Approximate values from a learned model for materials that may not exist (not calculations).

Crystal  Symmetry  Theory  Estimated bandgap [eV]
SrCuSe₂  P4̄2₁m  ML-HSE  0.00